Estimated by a model fitted to DFT

{"formula": "m-hafnium(IV) oxide", "case": "Mn_i-O_i", "xc": "ML-hybrid DFT (HSE06)", "remark": "shallow levels aren't counted", "(2−/3−) charge transition level above the VBM [eV]": 4.81}